Properties predicted by machine learning for real and hypothetical materials:

formula	space group	case	theory	remark	result
NbZn6WCl4O6	P-4m2, #115	-	ML-DFT-r2SCAN	-	F_vib including zero-point energy at 1000 K -323 meV per atom
Rh2Al8Si	C2/m, #12	-	ML-DFT-r2SCAN	-	compressional wave velocity 7.06 km/s
Sc6As3ZnSe2	C2/m, #12	-	ML-DFT-r2SCAN	-	mass density 4.84 g/cm³
ScCr2B6	Immm, #71	-	ML-DFT-r2SCAN	-	F_vib including zero-point energy at 50 K 96.5 meV per atom
Ca2Rh3PtSn4	P-4m2, #115	-	ML-DFT-r2SCAN	-	ε2^inter(1.25 eV) 24.3
Au7Ga2	P-31m, #162	-	ML-DFT-r2SCAN	-	total density of states (TDOS) at EF 0.263 per eV per atom
Sc2Ni3Zn3	Pmmm, #47	-	ML-DFT-r2SCAN	-	minimum reflectance of the dip 46.3 %
K2Te3As2Au4	I-42m, #121	-	ML-DFT-r2SCAN	-	real dielectric function ε1(633 nm) 5.5
GaNbO4	Pnc2	-	ML-DFT-r2SCAN	-	r2SCAN band gap without spin-orbit coupling 3.64 eV
Ag2SiSe2S	Cmc21, #36	-	ML-r2SCAN+rVV10 and r2SCAN	-	maximum longitudinal piezoelectric coefficient d33* 6.9 pC/N
Y8SiS4Se3	R-3m	-	ML-r2SCAN+rVV10	-	predicted Eg^SOC 0.00 eV
Fr6ZnF8	R-3	-	ML-DFT-r2SCAN	-	atomic volume 24.8 Å3/atom
Sb5Fe4Zn	P4/mmm, #123	-	ML-DFT-r2SCAN	-	total density of states (TDOS) at EF 0.498 per eV per atom
Sc2S3	P61, #169	-	ML-r2SCAN+rVV10	-	me* (DOS) 2.22 mₑ
Pd3AuZn8	C2/m, #12	-	ML-DFT-r2SCAN	-	real dielectric function ε1(633 nm) -11.8
C (0001) (graphite structure)–TiAl (101) interface	-	-	ML-r2SCAN+rVV10	-	interfacial distance 2.78 Å
C4H10N4O2	C2/c	-	ML-r2SCAN+rVV10 shifted to the HSE06 gap	-	direct absorption onset at α = 10 μm⁻¹ 5.97 eV
NiC(BO3)2	P6322	-	ML-DFT-r2SCAN	-	B/G ratio 1.79
Zn0.375Hg0.625Te/Zn0.0625Cd0.9375Se0.125Te0.875 heterostructure, strained to ZnTe (110)	-	-	ML-HSE06 + spin-orbit coupling	-	predicted energy gap of Hg0.625Zn0.375Te 0.432 eV
MnC2O4	P21/c, #14	-	ML-DFT-HSE06	-	largest atomic magnetic moment 4.3 Bohr magnetons
Ba3SiSe5	Pnma, #62	-	ML-DFT-r2SCAN	-	vibrational zero-point energy 25.5 meV per atom
film of cubic TiW (100) [bcc (100)] on tetragonal ZnSnAs2 (101)	-	-	ML-r2SCAN+rVV10	-	potential step due to the interface dipole -0.80 eV
Al3In9CoCu3As	R-3m	-	ML-DFT-r2SCAN	-	unscreened intraband plasma energy 4.75 eV
Y3Mg2Si4	C2/m, #12	-	ML-DFT-r2SCAN	-	ε2^inter(0.5 eV) 36.2
MnCoAl2	P4/mmm, #123	-	ML-DFT-r2SCAN	-	Fermi-level spin polarization magnitude 21.4 %
ScHf2Zr7	Immm, #71	-	ML-DFT-r2SCAN	-	absorption cross section per particle volume (C_abs/V) for a small sphere immersed in water, 700 to 1350 nm 4.53 μm²/μm³
CuGa2Te4	I-4, #82	-	ML-DFT-r2SCAN	-	elastic stiffness C33 53 GPa
melt-quenched amorphous Te85Se9Ge6	-	-	ML-r2SCAN+rVV10	a learned potential made the glass	average bond distance 2.767 Å
BiSbAsTe3SI	Pm, #6	-	ML-DFT-r2SCAN	-	mass density 5.98 g/cm³
CoSO4	Pnma	at 300 K	ML-r2SCAN+U	-	lattice thermal conductivity along [001] 2.59 W/mK
ScTe2	C2/m, #12	-	ML-DFT-r2SCAN	-	elastic stiffness C13 30 GPa
NaCuGa2Si	I4/mmm	-	ML-DFT-r2SCAN	-	atomic volume 17.9 Å3/atom